Surrogate-model predictions

ferroelectric orthorhombic HfO2, Y occupying one Hf site with In substituting for Hf as its nearest neighbour | surrogate HSE06 (remark: shallow levels aren't counted) | ε(0/-2) referenced to the valence band edge 1.06 eV
4H-SiC, Te_Si-Cr_i pair | estimated HSE06 (remark: shallow levels aren't counted) | ε(+2/+1) − E_V 1.65 eV